Estimates, from a fitted model

For each compound: ML-estimated electrical resistivity [μΩ cm]; ML-estimated total thermal conductivity [W/(m K)]; ML-estimated highest phonon frequency ω_max [cm⁻¹]
Cu2HoB2C is 51, 19.9, 1117
SHo5 is 130, 1.64, 260
Ti6Si1.75Ge5.25Ni16 is 380, 2.37, 382
Cu3Tm2Si5 is 38, 22.5, 393
CoNNi3 is 71, 13.8, 591
CeNi0.72Bi2.03Rh0.08 is 110, 3.35, 182
RhZr6N4 is 90, 13.0, 560
Sr2AlNi2 is 50, 11.7, 336